Compound & Symmetry & Method & Predicted Eg [eV] \\
\hline
RbK2Na3F6 & C2/m, monoclinic & ML-r²SCAN+rVV10 & 6.88 \\
Y3Zn9Si2 & Immm, orthorhombic & ML-r2SCAN & 0.00 \\